| Crystal | Symmetry | Method | Photon energy hν at the 1 per micron onset of direct absorption [eV] |
|---|---|---|---|
| Au2HfTe3 | C2/m | ML-r2SCAN+rVV10 shifted to the HSE06 gap | 0.99 |
| Sr2Ge3O8 | C2/m | ML-r2SCAN shifted to the HSE06 gap | 5.27 |